Estimated by a model fitted to DFT

Q: What does surrogate HSE06 give for one Cu atom in an interstitial position paired with Sn on the Si sublattice at nearest-neighbour distance in 4H-SiC (remark: shallow levels aren't counted)?
A: The +1/-1 level relative to the VBM is 2.64 eV.